HRb(001) surface (space group No. 63) by ML-r2SCAN+rVV10 -> surface formation energy 0.28 J/m^2
N-terminated diamond(110) contacted by IrSi by ML-r2SCAN -> interface energy 5.07 J/m^2
SbAsOSeS (space group P21) by ML-r2SCAN -> compression modulus 12.8 GPa
Cu2PTe3 (space group No. 164) by ML-HSE06 -> predicted band-gap energy 0.00 eV